# Neural-network predictions for possibly hypothetical materials (not first-principles results)

ML-r2SCAN run on Re8ScTc2 [C2/m], (20-1) facet finished: surface energy = 3.00 J/m²
ML-r2SCAN+U run on Si5U2Cl12 [P-1] finished: energy of formation = -1.43 eV per atom